Machine-learning estimates, not calculations

3C-silicon carbide, molybdenum diffusing interstitially, q=+2 by estimated HSE06 -> migration barrier 2.62 eV
baddeleyite-type hafnium oxide, As_O–Sc_Hf pair by surrogate HSE06 (remark: shallow levels aren't counted) -> transition level ε(2+/+) measured from the VBM 2.46 eV